# Learned estimates of DFT results for possibly hypothetical materials

ML-r2SCAN predicts that the (001) surface of CoZnSi (P21/m) has a work function Φ of 4.21 eV.
ML-r2SCAN predicts that hexagonal Sc-Pd-In compound Sc₆PdIn₂ (P-62m, no. 189) has a bulk modulus of 73 GPa.
ML-r2SCAN predicts that tetragonal Ca-Al-Cu-Pd compound CaAl₈Cu₄Pd (I4/mmm, no. 139) has an elastic shear modulus of 63 GPa.
ML-RPBE predicts that the (01-12) surface of Y3AuRu4O14 (R-3m) has a RPBE-calculated chlorine adsorption energy ΔE_Cl* of -0.76 eV.
ML-r2SCAN gives the (0001) face of trigonal MoAs₂O₆ (P-31m, no. 162) an ionization energy of 5.67 eV.
ML-r2SCAN gives rhombohedral titanium vanadium carbide (TiV₃C₄) (R-3m, no. 166) an estimated band gap of 0.00 eV.
ML-r²SCAN+rVV10 with HSE06 band edges predicts that the tetragonal copper cadmium germanium selenide (001)/cubic silicon(110) interface, lattice match 3 has a valence band step from the substrate to the film of 0.09 eV.
ML-r2SCAN predicts that the (001) surface of Ti3V2N6 (Cmcm) has a work function Φ of 4.10 eV.
ML-r²SCAN+rVV10 predicts that tetragonal tin(110) on an orthorhombic antimony trisulfide (100) substrate (remark: this method failed a lab check) has a work of separation (WoS) of 0.38 J/m^2.
ML-PBEsol gives the (114) surface of SrPdSi2P (I4mm) a surface energy σ of 0.94 J/m^2.
ML-HSE06 gives trigonal copper iron palladium sulfide (CuFePdS₆) (P31c, no. 159) an estimated band gap of 0.00 eV.
ML-GW (G0W0 from r²SCAN) predicts that monoclinic NaGeNbO₅ (Cm, no. 8) has an estimated band gap of 5.26 eV.
ML-r2SCAN gives crystalline WZrN₂ on an a-ZrO₂ substrate, interfacial oxygen 7 nm⁻² (remark: a learned potential made the glass; this method failed a lab check) an effective work function of the metal on the dielectric of 4.42 eV.
an ML model of the study of adsorption in HSE06 (starting from r²SCAN+rVV10's structures) predicts that the (001) face of tetragonal scandium yttrium antimonide (ScYSb₂) (I4₁/amd, no. 141) has an adsorption energy E_ads of O at the HSE06 level of -0.05 eV.
an ML model of the study of adsorption in HSE06 (starting from r²SCAN's structures) predicts that the (111) face of monoclinic iron gallium oxide (FeGaO₃) (Cm, no. 8) has an E_ads of OH (HSE06) of 1.08 eV.
ML-r2SCAN gives a La₂Ni₃/indium phosphide (001) Schottky contact an interfacial energy of -2.14 J/m^2.
ML-HSE06 predicts that tetragonal silver mercury bromide (Ag₂HgBr₄) (I-42m, no. 121) has an estimated band gap of 2.21 eV.
ML-evGW0 predicts that tetragonal Ga₂SiSe (I-42d, no. 122) has an estimated band gap of 2.00 eV.
ML-r2SCAN gives the (100) face of orthorhombic cesium lead oxide (Cs₂PbO₃) (Cmc2₁, no. 36) a surface energy σ of 0.24 J/m^2.
ML-HSE06 + spin-orbit coupling predicts that In0.8125Al0.1875P/In0.875Al0.125As on GaAs0.0625Sb0.9375(001) (remark: this method failed a lab check) has a conduction band step from the first layer to the second layer of -0.51 eV.
ML-r2SCAN predicts that orthorhombic copper gallium zirconium sulfide (CuGaZrS₃) (Cmcm, no. 63) has an electronic contribution to the dielectric constant of 11.4.
ML-r2SCAN predicts that YHSe (P63/mmc) (remark: without LO-TO splitting) has a highest optical phonon frequency at Γ of 1200 1/cm.
ML-r2SCAN gives Nb7V7PW (I4mm) an elastic shear modulus of 48.0 GPa.
ML-r²SCAN+U and HSE06 gives FeBPO4(OH)2 (P3221) a static dielectric constant of 7.0.
ML-r²SCAN+rVV10 predicts that orthorhombic francium barium strontium arsenide (Fr₄Ba₂SrAs₄) (Immm, no. 71) has a ΔH_f of -0.87 eV per atom.
ML-HSE06 predicts that orthorhombic potassium lithium americium oxide (KLiAmO₃) (Cmcm, no. 63) has an estimated band gap of 1.66 eV.
ML-r²SCAN+rVV10 predicts that a-YHfOxNy (Y:Hf = 67:33, O:N = 92:8) (remark: a learned potential made the glass) has a modulus of elasticity in tension of 121 GPa.
ML-r2SCAN predicts that orthorhombic GeO(OH)₂ (Cmm2, no. 35) has a high-frequency dielectric constant ε_∞ (r2SCAN) of 2.66.
ML-PBEsol gives the (001) face of orthorhombic Pd-Zn compound PdZn (Cmcm, no. 63) a work function Φ of 4.56 eV.
ML-r2SCAN gives a neutral vacancy on the N sublattice in hexagonal hafnium aluminum nitride (Hf₃AlN₂) (P6₃/mmc, no. 194) (in the nitrogen-rich limit) a defect formation energy of 3.92 eV.
ML-r2SCAN gives PtZr on an a-HfSiO₄ substrate (remark: a learned potential made the glass; this method failed a lab check) an effective work function of the metal on the dielectric of 4.01 eV.
ML-r2SCAN predicts that an YGa₂/SiGe(110) Schottky contact has an interfacial energy of 0.55 J/m^2.